Sb4Te25Se71 glass (at.%) | ML-DFT (r2SCAN) (remark: a learned potential made the glass) | static dielectric constant 17.5
amorphous Si60P22Na10Ba8 oxide | ML-DFT (r2SCAN) (remark: a learned potential made the glass) | static dielectric constant 5.17
Si0.52Ga0.48O1.28N0.32 glass | ML-DFT (r2SCAN) (remark: a learned potential made the glass) | static dielectric constant 7.8
amorphous Pt72La28 oxide | ML-DFT (r2SCAN) (remark: a learned potential made the glass) | static dielectric constant 16.1
amorphous Sr61Sn30Al9 oxide | ML-DFT (r2SCAN) (remark: a learned potential made the glass) | static dielectric constant 13.1
amorphous In49Ge31Zn16Mo4 oxide | ML-DFT (r2SCAN) (remark: a learned potential made the glass) | static dielectric constant 13.4
Bi2O3–Nb2O5 glass (80 mol% Bi2O3, 20 mol% Nb2O5) | ML-DFT (r2SCAN) (remark: a learned potential made the glass) | static dielectric constant 29.0
Ge31Sb34S35 glass (at.%) | ML-DFT (r2SCAN) (remark: a learned potential made the glass) | static dielectric constant 25.2
amorphous Hf40Y31Al29 oxide | ML-DFT (r2SCAN) (remark: a learned potential made the glass) | static dielectric constant 16.4
a-SiLaMgO$_{x}$N$_{y}$ (Si:La:Mg = 84:11:5, O:N = 41:59) | ML-DFT (r2SCAN) (remark: a learned potential made the glass) | static dielectric constant 9.5
amorphous Hf40S60 | ML-DFT (r2SCAN) (remark: a learned potential made the glass) | static dielectric constant 18.7
Y0.9Hf0.1O0.36N0.8 glass | ML-DFT (r2SCAN) (remark: a learned potential made the glass) | static dielectric constant 21.6